Surrogate-model predictions

{"formula": "NiPS₃(001) covered by MoSe₂(0001)", "xc": "ML-r²SCAN+rVV10", "separation work [J/m2]": 0.34}
{"formula": "Fm-3m Pt(111) on Cmcm CaAg(010)", "xc": "ML-r²SCAN+rVV10", "separation work [J/m2]": 3.07}
{"formula": "ZnF₂(110) covered by NbRu(111)", "xc": "ML-r²SCAN+rVV10", "remark": "this method failed a lab check: work of separation", "separation work [J/m2]": 1.59}
{"formula": "Cu₂HgGeS₄(110) covered by hexagonal C(0001)", "xc": "ML-r²SCAN+rVV10", "remark": "this method failed a lab check: work of separation", "separation work [J/m2]": 0.25}
{"formula": "Ni₃Sn₄(100) covered by ZrTe₂(0001)", "xc": "ML-r²SCAN+rVV10", "separation work [J/m2]": 1.19}
{"formula": "BiFeO₃(112̄0) covered by LaRu₂(110)", "xc": "ML-r²SCAN+rVV10", "remark": "this method failed a lab check: work of separation", "separation work [J/m2]": 3.16}
{"formula": "Pm-3n Nb3Sn(111) on Pnma GeS(100)", "xc": "ML-r²SCAN+rVV10", "remark": "this method failed a lab check: work of separation", "separation work [J/m2]": 2.5}
{"formula": "LaOF(100) covered by V₂C(110)", "xc": "ML-r²SCAN+rVV10", "remark": "this method failed a lab check: work of separation", "separation work [J/m2]": 1.96}